ML-hybrid DFT (HSE06) gives La_Sr in Sr₇GeN₆ (space group Pbcn, no. 60) (remark: further charges may be stable) a charge-state transition level (+1/0) referenced to the VBM of 2.19 eV.
ML-r2SCAN+rVV10 gives HgSc₂S₄ (space group Fd-3m, no. 227) an isotopically pure average lattice thermal conductivity at room temperature (r2SCAN, BTE) of 2.76 W/(m K).
ML-DFT (r2SCAN) predicts that Sn₂Si (space group P3, no. 143) has an estimated energy band gap of 0.00 eV.
ML-DFT (r2SCAN) gives BeMoN₂ (space group R3m, no. 160) a K_0 of 296 GPa.